Estimates for ideal, clean interfaces

At the ML-estimated r2SCAN+rVV10 level, the TbAs(100) (Fm$\bar{3}$m)/SrZrO$_3$(010) (Pnma) interface (remark: this method failed a lab check: work of separation) shows a work per unit area to separate the interface into two free surfaces of 1.6 J m-2.
At the ML-estimated r2SCAN+rVV10 level, the AuZn(111) (Pm$\bar{3}$m)/ZrTe(11$\bar{2}$0) (P$\bar{6}$m2) interface shows a work per unit area to separate the interface into two free surfaces of 1.8 J m-2.
At the ML-estimated r2SCAN+rVV10 level, Fm-3m PtIn2(111) on R-3m RbDyO2(0001) (remark: this method failed a lab check: work of separation) shows a work per unit area to separate the interface into two free surfaces of 0.4 J m-2.
According to ML-estimated r2SCAN+rVV10, I4/mmm Ba2HfS4(110) on I4/mmm Sr4P2O(110) has a work per unit area to separate the interface into two free surfaces of 0.9 J m-2.
According to ML-estimated r2SCAN+rVV10, Fm-3m Al(111) on R-3c LaAlO3(0001) (remark: this method failed a lab check: work of separation) has a work per unit area to separate the interface into two free surfaces of 1.3 J m-2.
At the ML-estimated r2SCAN+rVV10 level, Pnma BaCO3(100) on P-3m1 La2O3(0001) shows a work per unit area to separate the interface into two free surfaces of 0.8 J m-2.
At the ML-estimated r2SCAN+rVV10 level, P41212 MgAs4(100) on Pm-3m KTaO3(110) shows a work per unit area to separate the interface into two free surfaces of 0.8 J m-2.
According to ML-estimated r2SCAN+rVV10, the TiAl(101) (P4/mmm)/Pt$_2$Ge(10$\bar{1}$0) (P$\bar{6}$2m) interface has a work per unit area to separate the interface into two free surfaces of 4 J m-2.
According to ML-estimated r2SCAN+rVV10, Al3Sc(111) on TaN(10−11) (ε-TaN structure) (remark: this method has passed no lab check, and failed one on pairs that react) has a reversible work per unit area to separate the interface into two free surfaces of 2.7 J m-2.
At the ML-estimated r2SCAN+rVV10 level, the Be(0001) (P6$_3$/mmc)/ZrMo$_2$(111) (Fd$\bar{3}$m) interface shows a work per unit area to separate the interface into two free surfaces of 4.2 J m-2.
According to ML-estimated r2SCAN+rVV10, the CuCl(110) (F$\bar{4}$3m)/BaAu$_2$P$_4$(001) (Fddd) interface has a work per unit area to separate the interface into two free surfaces of 0.8 J m-2.
According to ML-estimated r2SCAN+rVV10, the CrSi$_2$(10$\bar{1}$0) (P6$_2$22)/ScPtSb(110) (F$\bar{4}$3m) interface has a work per unit area to separate the interface into two free surfaces of 3 J m-2.
At the ML-estimated r2SCAN+rVV10 level, Au(111)/MgTiO$_3$(0001) (remark: this method failed a lab check: a work of adhesion's change between two substrates) shows a reversible work per unit area to separate the interface into two free surfaces of 0.8 J m-2.
At the ML-estimated r2SCAN+rVV10 level, the Pb$_2$O$_3$(10$\bar{2}$) (P2$_1$/c)/Li$_3$P(10$\bar{1}$0) (P6$_3$/mmc) interface shows a work per unit area to separate the interface into two free surfaces of 1.2 J m-2.
According to ML-estimated r2SCAN+rVV10, Mo(110)/zinc blende-type BN(110) (remark: this method failed its lab check) has a reversible work per unit area to separate the interface into two free surfaces of 2.7 J m-2.
According to ML-estimated r2SCAN+rVV10, the LaRh$_2$(100) (Fd$\bar{3}$m)/Sr(0001) (P6$_3$/mmc) interface has a work per unit area to separate the interface into two free surfaces of 2 J m-2.
According to ML-estimated r2SCAN+rVV10, Fm-3m Fe3Al(110) on I41/amd Sn(100) has a work per unit area to separate the interface into two free surfaces of 2.3 J m-2.
At the ML-estimated r2SCAN+rVV10 level, the Re(10$\bar{1}$1) (P6$_3$/mmc)/TiAlN$_2$(001) (P4/mmm) [rock salt (100)] interface shows a work per unit area to separate the interface into two free surfaces of 3.8 J m-2.
At the ML-estimated r2SCAN+rVV10 level, the Ti$_5$Al$_2$C$_3$(0001) (R$\bar{3}$m)/Ti$_2$GaN(10$\bar{1}$1) (P6$_3$/mmc) interface shows a work per unit area to separate the interface into two free surfaces of 4 J m-2.
According to ML-estimated r2SCAN+rVV10, the Co(110) (Fm$\bar{3}$m)/Bi(01$\bar{1}$2) (R$\bar{3}$m) interface has a work per unit area to separate the interface into two free surfaces of 2.5 J m-2.
According to ML-estimated r2SCAN+rVV10, the Pd$_4$Se(001) (P$\bar{4}$2$_1$c)/Cr(100) (Im$\bar{3}$m) interface has a work per unit area to separate the interface into two free surfaces of 3.9 J m-2.
According to ML-estimated r2SCAN+rVV10, the VH$_2$(111) (Fm$\bar{3}$m)/PtTe$_2$(0001) (P$\bar{3}$m1) interface has a work per unit area to separate the interface into two free surfaces of 0.9 J m-2.
At the ML-estimated r2SCAN+rVV10 level, the NbSi$_2$(0001) (P6$_2$22)/YSe(100) (Fm$\bar{3}$m) interface shows a work per unit area to separate the interface into two free surfaces of 2 J m-2.
According to ML-estimated r2SCAN+rVV10, Fd-3m LaMg2(100) on Pca21 PtGeSe(100) (remark: this method failed a lab check: work of separation) has a work per unit area to separate the interface into two free surfaces of 2.4 J m-2.